* ZnScAsS (R3m), at 300 K: ML-r2SCAN median group velocity v_g of the heat carriers 2.66 km s⁻¹
* VZrBaPO8 (Cm): ML-DD-r2SCANH with spin-orbit coupling E_g^dir − E_g (DD-r2SCANH) 0.043 eV
* Ac2CoGeC2O4F12 (C2/c): ML-r2SCAN+U+rVV10 net magnetization 0.122 T
* Zn15Ag4S (P4/mmm): ML-r2SCAN daylight transmittance of a 10 nm film 18.3 %
* Na3BiO3 (P-1): ML-r2SCAN electron effective mass for density of states calculations 3.2 mₑ
* Sc2S3 (Pnma), at 300 K: ML-r2SCAN lattice heat diffusivity 2.02 mm²/s
* YCu6Se8 (Fm-3m): ML-r2SCAN Fermi-level spin polarization magnitude 5.4 %
* Pt3Ca5 (I4/mcm): ML-PBEsol density of states at the Fermi level 0.475 per eV per atom